Surrogate-model predictions

Q: What does ML-r2SCAN+rVV10 give for a TiSi2(001) [Fddd]/Co2FeAl(100) [Fm-3m] stack?
A: The work of interfacial separation is 4.5 J/m2.

Q: What does ML-r2SCAN+rVV10 give for P41212 TeO2(100) on R-3m KLaO2(10-14)?
A: The work of interfacial separation is 0.7 J/m2.

Task: estimate the ML-r2SCAN+rVV10 result for a KNdTe2(10-14) [R-3m]/AlF3(01-12) [R-3c] stack.
Answer: work of interfacial separation 0.7 J/m2

Q: What does ML-r2SCAN+rVV10 give for Pmmn CuTe(001) on P-3m1 AgScSe2(10-10) (remark: this method failed a lab check: work of separation)?
A: The work of interfacial separation is 0.3 J/m2.

Task: estimate the ML-r2SCAN+rVV10 result for a V8N(110) [P4_2/mnm]/Y2BiO2(101) [I4/mmm] stack.
Answer: work of interfacial separation 2.5 J/m2

Task: estimate the ML-r2SCAN+rVV10 result for a TaO2(100) [P4_2/mnm]/Pb(110) [Fm-3m] stack.
Answer: work of interfacial separation 0.4 J/m2

Task: estimate the ML-r2SCAN+rVV10 result for Fm-3m La(100) on I4/m Nb4N5(100).
Answer: work of interfacial separation 3.3 J/m2

Q: What does ML-r2SCAN+rVV10 give for P63/m Nb3Te4(10-10) on Fm-3m KH(100) (remark: this method failed a lab check: work of separation)?
A: The work of interfacial separation is 0.8 J/m2.

Q: What does ML-r2SCAN+rVV10 give for Pb(001) deposited on NiSi2(111) (fluorite structure) (remark: this method has passed no lab check, and failed one on pairs that react)?
A: The work of separation (WoS) is 1.3 J/m2.

Q: What does ML-r2SCAN+rVV10 give for I4/mmm Pt2Si(112) on F-43m InP(100) (remark: this method failed a lab check: work of separation)?
A: The work of interfacial separation is 2.2 J/m2.

Task: estimate the ML-r2SCAN+rVV10 result for Fm-3m TaC(100) on Fm-3m NaI(100) (remark: this method failed a lab check: work of separation).
Answer: work of interfacial separation 0.5 J/m2

Task: estimate the ML-r2SCAN+rVV10 result for a Pd7Se4(010) [P2_12_12]/Sr4P2O(110) [I4/mmm] stack (remark: this method failed a lab check: work of separation).
Answer: work of interfacial separation 1.6 J/m2